Properties predicted by machine learning for possibly hypothetical materials (not calculations):

compound & space group & method & remark & result \\
\hline
intermetallic Mg2GaSn2 & Cmc2_1 & ML-r²SCAN & - & shear modulus μ 11.3 GPa \\
crystalline Zr3HfN4–a-Al2O3 interface & - & ML-r²SCAN & a learned potential made the glass; this method failed a lab check & effective work function 4.02 eV \\